# Values estimated by a neural network for real and hypothetical materials (not simulated directly)

formula, symmetry, functional, predicted band gap [eV]
LaSb3O9, Fmm2, ML-HSE, 3.3
Sc3RuSi3, C2/m, ML-HSE, 0.0